1. K19SrVCo3Te4Se12 in P-1: ML-r2SCAN+rVV10 hole eff. mass 22.1 m_e
2. LiBaPuO5 in C2/c, monoclinic: ML-r2SCAN+U hole eff. mass 3.5 m_e